Output of a DFT surrogate for materials that may not exist.

| compound | symmetry | system | functional | remark | ionization potential [eV] |
|---|---|---|---|---|---|
| CaMg(CO3)2 (calcium magnesium carbonate) | No. 148 | (10-14)-oriented surface, from the bulk band edges | ML-hybrid DFT (HSE06) | - | 7.91 |
| (1 0 -1) TbSc5N6 surface | No. 12 | from the bulk band edges | ML-hybrid DFT (HSE06) | 4f levels left out | 4.00 |
| Li6BeI8 | Fm-3m | (311) surface, from the bulk band edges | ML-r²SCAN+rVV10 | - | 6.27 |
| (1 1 2) Cs2Cu3InTe4 surface | No. 15 | from the bulk band edges | ML-hybrid DFT (HSE06) | - | 4.41 |
| (4 0 1) AgAuP3 surface | No. 12 | from the bulk band edges | ML-hybrid DFT (HSE06) | - | 5.26 |
| (0 1 0) RbCrP2O7 surface | No. 14 | from the bulk band edges | ML-hybrid DFT (HSE06) | - | 7.43 |
| (1 1 0) Sr3USc2P6 surface | No. 12 | from the bulk band edges | ML-hybrid DFT (HSE06) | - | 4.03 |
| MnVF6 | P-1 | (101) surface, from the bulk band edges | ML-hybrid DFT (HSE06) | - | 8.21 |
| (0 0 1) C4H6N4O3S2 surface | No. 2 | from the bulk band edges | ML-hybrid DFT (HSE06) | - | 6.65 |
| Na2BeTe2 | Ibam | (010) surface, from the bulk band edges | ML-hybrid DFT (HSE06) | - | 4.72 |
| SnS (tin monosulfide) | No. 63 | (0 0 1)-oriented surface, from the bulk band edges | ML-hybrid DFT (HSE06) | - | 4.93 |
| (1 1 0) BaAlB3O7 surface | No. 67 | from the bulk band edges | ML-hybrid DFT (HSE06) | - | 8.20 |
| (0001) TlGdS2 surface | No. 166 | from the bulk band edges | ML-r²SCAN+rVV10 | - | 4.07 |
| (1 0 0) MgTaMoO6 surface | No. 102 | from the bulk band edges | ML-r²SCAN+U | - | 7.18 |
| Li2SiSe2S | Cmc21 | (110) surface, from the bulk band edges | ML-r²SCAN+rVV10 | - | 6.09 |
| (1 1 4) B4As3P surface | No. 121 | from the bulk band edges | ML-hybrid DFT (HSE06) | - | 5.39 |
| (2 1 0) BeMgGe2As4 surface | No. 82 | from the bulk band edges | ML-DFT (r2SCAN) | - | 5.06 |
| CaSn3Te4 | Pm-3m | (110) surface, from the bulk band edges | ML-hybrid DFT (HSE06) | - | 3.85 |
| (21-30) LaCeH2Se2 surface | No. 187 | from the bulk band edges | ML-DFT (r2SCAN) | - | 3.64 |
| ZnTaO3F | C2/m | (001) surface, from the bulk band edges | ML-DFT (r2SCAN) | - | 7.36 |
| (0 1 0) NbZn16In8P7N32 surface | No. 14 | from the bulk band edges | ML-DFT (r2SCAN) | - | 5.13 |
| SrMgAl4C4 | P2/m | (001) surface, from the bulk band edges | ML-hybrid DFT (HSE06) | - | 2.04 |
| (1 0 0) SrCa2F7 surface | No. 8 | from the bulk band edges | ML-DFT (r2SCAN) | - | 8.25 |
| (01-12) Bi4In2Se9 surface | No. 165 | from the bulk band edges | ML-hybrid DFT (HSE06) | - | 5.20 |
| SrSbF5 | Pbcm | (100) surface, from the bulk band edges | ML-DFT (r2SCAN) | - | 7.44 |
| AgSnSb2O8·2H2O | P-1 | (010) surface, from the bulk band edges | ML-DFT (r2SCAN) | - | 6.71 |
| In3GaSb4 | I-42m | (110) surface, from the bulk band edges | ML-hybrid DFT (HSE06) | - | 4.81 |
| GaCl3 (gallium trichloride) | No. 12 | (1 1 0)-oriented surface, from the bulk band edges | ML-r²SCAN+rVV10 | - | 8.63 |
| (0 0 1) tetragonal thulium pyrogermanate surface | - | from the bulk band edges | ML-DFT (r2SCAN) | 4f levels left out | 6.51 |
| AlGeCN | P3m1 | (11-20) surface, from the bulk band edges | ML-hybrid DFT (HSE06) | - | 6.05 |
| (01-11) Zn4V2O9 surface | No. 165 | from the bulk band edges | ML-hybrid DFT (HSE06) | - | 7.81 |
| (0 1 0) C6H16N2O10Te2V2 surface | No. 2 | from the bulk band edges | ML-hybrid DFT (HSE06) | - | 6.95 |